Neural-network predictions for possibly hypothetical materials (not first-principles results).

Compound  Space group  Case  Method  Remark  Result
(01-12)-oriented rhombohedral NaNdO<sub>2</sub> surface  R-3m, No. 166  from the bulk band edges  ML-r2SCAN+rVV10  4f levels left out  E<sub>vac</sub> − E<sub>VBM</sub> 4.6 eV
(01-11)-oriented trigonal Rh<sub>4</sub>Zn<sub>3</sub>Al surface  P-3m1, No. 164  -  ML-DFT (r2SCAN)  -  vacuum work function 4.5 eV
(001)-oriented monoclinic Ca<sub>3</sub>ScAlSiS<sub>8</sub> surface  Pc, No. 7  -  ML-DFT (r2SCAN)  -  surface energy per unit area 0.6 J/m^2
CsSrDySe3  P-1  temperature: 300  ML-r2SCAN+rVV10  -  mean κ<sub>lat</sub> at 300 K with no phonon–isotope scattering (r2SCAN phonon BTE) 1.7 W/m·K
La3Pt2In7  Cmmm  -  ML-DFT (r2SCAN)  -  formation energy per atom -0.8 eV atom⁻¹
rhombohedral SrRu<sub>3</sub>Te<sub>12</sub>  R3c, No. 161  -  ML-hybrid DFT (HSE06)  -  predicted bandgap energy 0.4 eV
amorphous Sc42La27S21Al10 oxide  -  -  an ML model of a learned potential  -  ρ<sub>mass</sub> 4.4 g/cm^3
tetragonal Na<sub>2</sub>Zn<sub>11</sub>S<sub>12</sub>  P-4m2, No. 115  -  ML-hybrid DFT (HSE06)  -  predicted bandgap energy 3.0 eV
L10 NbIr(100) on a cubic Ge(111) substrate  -  -  ML-r2SCAN+rVV10  this method failed a lab check  work of separation (WoS) 3.5 J/m^2
Sr12CeHfCd2B12O36  P1  (111) surface  ML-DFT (r2SCAN)  -  E<sub>vac</sub> − E<sub>VBM</sub> 5.1 eV
Zr4C2TeSe  P-6m2  neutral C vacancy, C-rich  ML-DFT (r2SCAN)  -  E<sub>f</sub> 3.1 eV
monoclinic Na<sub>3</sub>Li<sub>3</sub>Gd<sub>4</sub>O<sub>9</sub>  P2<sub>1</sub>/m, No. 11  -  ML-hybrid DFT (HSE06)  -  ε<sub>s</sub> 16
orthorhombic Rb<sub>2</sub>YPd<sub>5</sub>Sb<sub>2</sub>  Cmcm, No. 63  -  ML-DFT (r2SCAN)  -  bulk modulus B<sub>0</sub> 32 GPa
cubic K<sub>2</sub>Sr<sub>3</sub>Si<sub>8</sub>  P-43m, No. 215  -  ML-r2SCAN, quasi-harmonic to first order  -  average linear CTE at 300 K (r2SCAN) 18 ppm/°C
HfCu2Br3Cl3  P1  (111) surface  ML-r2SCAN+rVV10  -  E<sub>vac</sub> − E<sub>VBM</sub> 5.8 eV
Y6In2C  Fm-3m  (110) surface  ML-DFT (r2SCAN)  -  surface energy per unit area 1.2 J/m^2